Crystal; Space group; System; Method; Remark; Result
Fe2UO6; P321; -; ML-r2SCAN; -; elastic shear modulus 57 GPa
cubic MnZnGe₂O₈; Im-3m; -; ML-r2SCAN+U; without LO-TO splitting; highest Γ-point phonon frequency 820 cm⁻¹
monoclinic C₁₁H₉N₃O₂W; P2₁; -; ML-HSE06; -; predicted E_gap 3.28 eV
monoclinic Cu₂HgSiTe₂S₂; C2; H interstitial; an ML model of the study of a defect (r2SCAN, against HSE06's band edges); further charges may be stable; ΔHf of the defect at EF = E_VBM + Eg/2 in its most favorable growth limit 1.53 eV
hexagonal Sc₂NiPt₃Zn₄; P-62m; -; ML-r2SCAN; -; predicted E_gap 0.00 eV
orthorhombic MgGaSb; Pnma; -; ML-r2SCAN; -; bulk elastic modulus 41.7 GPa
SrIn2P2; P63/mmc; Se on P's site, in the growth that favours it most; ML-r2SCAN+rVV10 with HSE06 band edges; further charges may be stable; formation energy for EF in the middle of the band gap 1.27 eV
BiAlWO6; Pna21; -; ML-HSE06, on the structure from r2SCAN; -; HSE06 electronic dielectric constant 4.99